Machine-learning estimates, not calculations

Q: What does ML-r²SCAN+rVV10 give for Pm-3m MgPd(100) on Fm-3m Cu(111)?
A: The work of separation (WoS) is 3.09 J/m^2.

Task: estimate the ML-r²SCAN+rVV10 result for I41/amd WB(112) on F-43m CuI(100) (remark: this method failed a lab check: work of separation).
Answer: work of separation (WoS) 1.18 J/m^2

Task: estimate the ML-r²SCAN+rVV10 result for ZrH2(101) [I4/mmm]/ThRh3(100) [Pm-3m].
Answer: work of separation (WoS) 4.09 J/m^2

Task: estimate the ML-r²SCAN+rVV10 result for the La2SiO5(−101) (X1 oxyorthosilicate structure)–Cu(001) interface (remark: this method failed a lab check: a work of adhesion's change between two substrates).
Answer: interfacial cleavage energy 1.01 J/m^2

Task: estimate the ML-r²SCAN+rVV10 result for Pbcn FeAl3Si2(001) on Pm-3m RbAu(110) (remark: this method failed a lab check: work of separation).
Answer: work of separation (WoS) 1.62 J/m^2

Q: What does ML-r²SCAN+rVV10 give for ZrC(100) [Fm-3m]/MoGe2(001) [Pnma]?
A: The work of separation (WoS) is 2.64 J/m^2.

Task: estimate the ML-r²SCAN+rVV10 result for the Li3PO4(010) (lithiophosphate structure)–Cr(110) interface (remark: this method failed a lab check: a work of adhesion's change between two substrates).
Answer: interfacial cleavage energy 1.01 J/m^2

Task: estimate the ML-r²SCAN+rVV10 result for Y3Ge4(001) [Cmcm]/CaMoO4(101) [I41/a] (remark: this method failed a lab check: work of separation).
Answer: work of separation (WoS) 1.11 J/m^2